Machine-learning estimates, not calculations

Ccce AuSn4(010) on a P63/mmc Ta2GaC(0001) substrate by surrogate r2SCAN+rVV10 → work of separation 3.3 J/m²
Pm-3m Po(100) on a Pm-3n Nb3Pt(110) substrate by surrogate r2SCAN+rVV10 → work of separation 2.9 J/m²
Fd-3m YRh2(111) on a C2/m Nb6C5(11-1) substrate by surrogate r2SCAN+rVV10 → work of separation 3.4 J/m²
P-3m1 SrMg2Sb2(0001) on a P42/mnm ZnF2(101) substrate by surrogate r2SCAN+rVV10 → work of separation 0.9 J/m²
Fd-3m ZrW2(100) on a Pm-3n Nb3Pt(110) substrate by surrogate r2SCAN+rVV10 → work of separation 4.9 J/m²
Nb(110) in contact with Ta-ended TaB2(0001) by surrogate r2SCAN+rVV10 (remark: this method has passed no lab check, and failed one on pairs that react) → work of separation 5.4 J/m²
R-3m TlBiS2(10-14) on an I-42d ZnSnSb2(110) substrate by surrogate r2SCAN+rVV10 → work of separation 0.6 J/m²
Ir(111) on W-ended W2B(001) (CuAl2 structure) by surrogate r2SCAN+rVV10 (remark: this method has passed no lab check, and failed one on pairs that react) → work of separation 6.3 J/m²
P4/nmm SrHBr(001) on a R3m InSe(0001) substrate by surrogate r2SCAN+rVV10 → work of separation 0.2 J/m²
Im-3m V(100) on an I4/mcm RbN3(100) substrate by surrogate r2SCAN+rVV10 (remark: this method failed a lab check: work of separation) → work of separation 1 J/m²
P4/mbm Ta3B2(100) on a Pnma PtGe(101) substrate by surrogate r2SCAN+rVV10 → work of separation 3.7 J/m²
I4/m Hf5Te4(110) on P63/mmc Er(10-10) by surrogate r2SCAN+rVV10 → work of separation 1.7 J/m²
P63/mmc Ti(0001) on a Pnnm PtGe2(110) substrate by surrogate r2SCAN+rVV10 → work of separation 3.5 J/m²
P6/mmm SrPd5(10-10) on a P-3m1 SrZn2As2(10-11) substrate by surrogate r2SCAN+rVV10 (remark: this method failed a lab check: work of separation) → work of separation 2.2 J/m²
I4/mmm Sr4P2O(001) on a Fd-3m Si(100) substrate by surrogate r2SCAN+rVV10 → work of separation 1.4 J/m²
Fm-3m Ag(100) on a Pnma Ru4Si3(001) substrate by surrogate r2SCAN+rVV10 → work of separation 2.4 J/m²